Surrogate-model predictions

1. beta-gallium oxide, Zr substitutional on Ga paired with a Na substitutional on Ga (Zr_Ga–Na_Ga): estimated HSE (remark: shallow levels aren't counted) (+1/0) charge transition level above the VBM 0.76 eV
2. ordered Hf0.5Zr0.5O2 [#7], Sc substitutional on Hf paired with a Be substitutional on Hf (Sc_Hf–Be_Hf), atomically ordered alloy: ML-predicted HSE (remark: shallow levels aren't counted) (+1/0) charge transition level above the VBM 0.85 eV